Crystal & Symmetry & System & Method & Remark & Result \\
\hline
cubic MgPd (100) on cubic cesium fluoride (110) & - & - & ML-r2SCAN+rVV10 with HSE06 band edges & this method failed a lab check & electron barrier 2.02 eV \\
Mg$_{2}$O$_{3}$Sr & P4$_{2}$/mnm & (001) slab & ML-r2SCAN meta-GGA & - & ionization potential 3.89 eV \\
P$_{3}$TaV$_{5}$ & C2/m & (310) slab & ML-r2SCAN meta-GGA & - & work function 4.19 eV \\
Li5ReN4 & Pmmn & at 300 K & ML-r2SCAN meta-GGA & - & isotopically pure lattice thermal conductivity 8.1 W/(m K) \\
Ag$_{3}$F$_{6}$Mg & P2$_{1}$/c & - & ML-r2SCAN+rVV10 & - & bulk modulus 77 GPa \\
CoErSn & Pnma & - & ML-r2SCAN meta-GGA & - & plasma frequency 1.55 eV \\
CoHf$_{2}$RhSb$_{2}$ & I$\bar{4}$2d & Rh_Hf + Hf_Rh antisite pair, charge: 0 & ML-r2SCAN meta-GGA & - & energy to exchange two nearby atoms 4.29 eV \\
monolayer antimonene on W(110) & - & - & ML-r2SCAN+rVV10 & - & unrelaxed work of separation 1.86 J/m² \\
1L indium monoselenide/ruthenium (10$\bar{1}$1) & - & - & ML-r2SCAN+rVV10 & - & unrelaxed work of separation 3.56 J/m² \\
monolayer MoSSe (S side down) on Rh(111) & - & - & ML-r2SCAN+rVV10 with HSE06 band edges & this method failed a lab check & electron barrier 0.74 eV \\
Ba$_{2}$O$_{13}$Y$_{2}$Zn$_{8}$ & P1 & - & ML-r2SCAN meta-GGA & - & mean electron effective mass 0.37 electron masses \\
C$_{16}$H$_{14}$ & Fddd & - & ML-r2SCAN meta-GGA & - & bulk modulus 10.7 GPa \\
InKS$_{2}$ & I$\bar{4}$2d & - & ML-r2SCAN meta-GGA & - & electronic permittivity by r2SCAN 4.21 \\
HfO$_{6}$V$_{4}$ & Pnma & - & ML-r2SCAN+U, without spin-orbit coupling, over all directions & - & mean electron effective mass 3.4 electron masses \\
cadmium (0001) in contact with scandium diboride (10$\bar{1}$1) (aluminium diboride structure) & - & - & ML-r2SCAN+rVV10 & this method failed a lab check & work of separation 1.64 J/m² \\
rhombohedral magnesium cyanamide (01$\bar{1}$2) on a tetragonal bismuth oxyfluoride (001) substrate & - & - & ML-r2SCAN+rVV10 & this method failed a lab check & work of separation 0.56 J/m² \\
B$_{2}$S$_{2}$O$_{9}$ bilayer & - & - & ML-r2SCAN+rVV10 & this method failed a lab check & work of separation 0.239 J/m² \\
Nb & Pm-3n & dilute Mn solute & ML-r2SCAN meta-GGA & - & heat of solution from its element 0.07 eV \\
Ca$_{2}$GeSe$_{4}$Sr & Cm & - & ML-r2SCAN meta-GGA & - & electronic permittivity by r2SCAN 6.99 \\
Bi$_{2}$F$_{14}$In$_{3}$Lu$_{3}$ & P2/m & - & ML-r2SCAN meta-GGA & - & mean electron effective mass 0.78 electron masses \\
Al$_{4}$S$_{14}$Sr$_{4}$Y$_{2}$Yb & Cmc2$_{1}$ & - & ML-r2SCAN meta-GGA & - & formation energy -2.01 eV per atom \\
KMgTiBr6 & Cc & - & ML-r2SCAN+U+rVV10 & - & mean electron effective mass 14.2 electron masses \\
Cu$_{2}$GaSc$_{4}$Zn & R$\bar{3}$m & - & ML-r2SCAN meta-GGA & - & formation energy -0.40 eV per atom \\
TaCoRh2 & I4/mmm & (112) surface & ML-RPBE & - & adsorption energy of NH by RPBE -0.47 eV \\